Surrogate-model predictions

Pn3̄m Ag₂O(100) on top of Pm3̄m BaZrO₃(100) by surrogate r2SCAN+rVV10 -> work of separation W_sep 1.62 J/m²
N-terminated Ti₃AlN(001)–Al(001) interface by surrogate r2SCAN+rVV10 (remark: this method has passed no lab check, and failed one on pairs that react) -> work of separation W_sep 2.32 J/m²
Pm3̄m TaIr₃(100) on top of C2/m Nb₆C₅(021) by surrogate r2SCAN+rVV10 -> work of separation W_sep 4.01 J/m²
P4/mmm FePt(101) on top of P4/mmm CoPt(001) by surrogate r2SCAN+rVV10 -> work of separation W_sep 4.51 J/m²